ML-r2SCAN gives the (11-22) surface of Zr4AuC2As (P-6m2) a F adsorption energy (r2SCAN) of -2.9 eV. ML-HSE06 + spin-orbit coupling predicts that the In<sub>0.5625</sub>Al<sub>0.4375</sub>Sb/InSb heterojunction on a (110) InSb substrate (remark: this method failed a lab check) has a barrier height for electrons going from In<sub>0.5625</sub>Al<sub>0.4375</sub>Sb to InSb of -0.3 eV. ML-r2SCAN predicts that Tm5Ir3 (P4/ncc) (remark: 4f levels left out) has a predicted band gap of 0.0 eV. ML-r2SCAN predicts that MgCuP (Pnma) has a predicted band gap of 0.2 eV. ML-r2SCAN+rVV10 predicts that CdSb (P6<sub>4</sub>22) (300 K) has a κ<sub>L</sub> (isotopically pure) of 1.5 W/(m·K). ML-r2SCAN+rVV10 gives 1L BiOBr in contact with In (001) an ideal work of separation (unrelaxed) of 0.3 J/m². ML-r2SCAN with hybrid band edges gives an a-Ga<sub>0.6</sub>P<sub>0.4</sub>O<sub>1.16</sub>N<sub>0.5</sub> gate dielectric on 4H-SiC (remark: a learned potential made the glass; this method failed a lab check) a barrier height for electrons going from 4H-SiC to Ga<sub>0.6</sub>P<sub>0.4</sub>O<sub>1.16</sub>N<sub>0.5</sub> of 0.8 eV. ML-r2SCAN+rVV10 predicts that 2L-AcCl(OH)<sub>2</sub> (remark: this method failed a lab check) has a separation energy per unit area of 0.65 J/m². ML-r2SCAN predicts that Co<sub>5</sub>Si<sub>3</sub> (P6<sub>3</sub>/mcm) has a rigidity modulus of 88 GPa. ML-r2SCAN predicts that a-Al<sub>2</sub>O<sub>3</sub> with a TcZr metal gate (remark: a learned potential made the glass) has a work of separation W<sub>sep</sub> without relaxation of 3.1 J/m². ML-r2SCAN predicts that NaTlO<sub>2</sub> (R-3m) has a low-frequency dielectric constant of 14. ML-HSE06 predicts that non-crystalline Ge<sub>22</sub>Se<sub>49</sub>S<sub>29</sub> (remark: a learned potential made the glass) has a predicted gap without tail states of 2.7 eV. ML-r2SCAN gives a dilute solid solution of zinc in Sn (I4<sub>1</sub>/amd) a ΔH<sub>sol</sub> (elemental solute reference) of 0.4 eV. ML-r2SCAN+rVV10 gives a neutral copper-site vacancy in CuIn<sub>5</sub>S<sub>8</sub> (P-42m) (Cu-rich chemical potentials) an E<sub>f</sub> of 1.0 eV. ML-r2SCAN+rVV10 gives Mg<sub>5</sub>Sc<sub>6</sub>Ta<sub>12</sub>C<sub>3</sub>O<sub>6</sub> (Cm) a rigidity modulus of 88 GPa. ML-r2SCAN predicts that Ba<sub>3</sub>Pd<sub>8</sub>Ag (R3m) has a ħω_p of 2.5 eV.